Estimates for ideal, clean interfaces

| crystal | theory | remark | ideal work of separation (W_sep) [J m-2] |
|---|---|---|---|
| CrB-type TaB(001) on top of rock-salt LaBi(100) | ML-estimated r2SCAN+rVV10 | - | 1.73 |
| orthorhombic YGe₃(010) on top of orthorhombic Sb₂S₃(100) | ML-estimated r2SCAN+rVV10 | this method failed a lab check: work of separation | 1.95 |